Estimates, from a fitted model

# ML-estimated IP [eV]; ML-estimated thermal conductivity [W/(cm K)]; ML-estimated bulk modulus [GPa]
Ge₂.₈₅C₀.₁₅N₄: 7.13 0.200 161
As₂SSe₂: 5.75 0.0130 17.0
GeRb₃Te₃: 4.24 0.0061 13.9
PH₆CCl₃O: 7.73 0.0092 9.4
Al₃CsS₅: 5.98 0.0144 21.6
Cu₁.₇₁Ag₀.₀₉S: 5.20 0.0081 81
BiCu₃Te₃: 4.91 0.0068 35.4
GaK₃P₂ (#72): 2.68 0.0169 22.8